Surrogate-model predictions

{"compound": "w-AlN", "system": "Re substituting for Al adjacent to Fe at an interstitial site", "method": "ML-HSE06", "binding energy (positive if they attract) (Fermi level at mid-gap) [eV]": 0.29}
{"compound": "anatase TiO2", "system": "nearest-neighbor pair of Li on the Ti site and substitutional Ca on the Ti sublattice", "method": "surrogate HSE06", "binding energy in the neutral charge state [eV]": 1.08}
{"compound": "monoclinic ZrO2", "system": "complex of Ga substituting for Zr and the S_O substitutional defect at nearest-neighbour separation", "method": "estimated HSE06", "binding energy (positive if they attract) (Ga_Zr(-1) + S_O(0) → Ga_Zr–S_O(-1)) [eV]": 1.25}
{"compound": "ZrSiO4", "space_group": "I41/amd", "system": "B_Si-Y_Zr pair", "method": "ML-HSE06", "remark": "shallow levels aren't counted", "ε(+1/0) − E_V [eV]": 0.16}
{"compound": "SiC", "space_group": "P63mc", "system": "interstitial Ni diffusion, 4H, charge +2", "method": "estimated HSE06", "migration barrier [eV]": 2.33}
{"compound": "theta-Al2O3", "space_group": "C2/m", "system": "Zr on Al's site next to interstitial Co", "method": "ML-predicted HSE06", "fixed-charge binding energy (q = -1) [eV]": 1.14}
{"compound": "monoclinic HfO2", "system": "Si substituting for O and the N_i defect side by side", "method": "surrogate HSE06", "remark": "shallow levels aren't counted", "thermodynamic charge transition level (-1/-3) from the valence band [eV]": 4.21}
{"compound": "wurtzite GaN", "system": "Te occupying one N site in the first coordination shell of an interstitial Li atom", "method": "ML-estimated HSE06", "binding energy when E_F lies at mid-gap [eV]": -0.18}
{"compound": "C", "space_group": "Fd-3m", "system": "As on C's site next to interstitial Cr", "method": "ML-predicted HSE06", "complex binding energy, As_C(+1) + Cr_i(-1) → As_C–Cr_i(0) [eV]": 2.74}
{"compound": "InP", "space_group": "F-43m", "system": "Al in interstitial configuration, q = +1, zinc-blende", "method": "ML-r2SCAN", "kinetic barrier to long-range diffusion [eV]": 1.2}
{"compound": "Si2N2O", "space_group": "Cmc21", "system": "one Be atom in place of a host Si atom and C at an interstitial site side by side", "method": "estimated HSE06", "remark": "shallow levels aren't counted", "position of the -1/-2 level above the VBM [eV]": 4.57}
{"compound": "alpha-quartz SiO2", "system": "nearest-neighbour pair of an extra C atom between lattice sites and the H_i defect", "method": "ML-predicted HSE06", "E_B (neutral) [eV]": 3.37}
{"compound": "β-Ga2O3", "system": "nearest-neighbour pair of one Fe atom in an interstitial position and the Si_Ga substitutional defect", "method": "surrogate HSE06", "energy lowering upon pairing, Si_Ga(+1) + Fe_i(+1) → Si_Ga–Fe_i(+2) [eV]": -0.51}
{"compound": "cubic Y2O3", "space_group": "Ia-3", "system": "first-neighbour pair formed by one F atom in place of a host O atom and interstitial Na", "method": "estimated HSE06", "fixed-charge binding energy for F_O(-1) + Na_i(+1) → F_O–Na_i(0) [eV]": 0.62}
{"compound": "zinc-blende ZnSe", "system": "vacancy on the Zn site beside C replacing a Se atom", "method": "ML-estimated HSE06", "binding energy in the neutral charge state [eV]": 1.66}
{"compound": "diamond cubic Si", "system": "single Li interstitial adjacent to a single Bi atom replacing Si", "method": "surrogate HSE06", "binding energy with pair and constituents neutral [eV]": 0.18}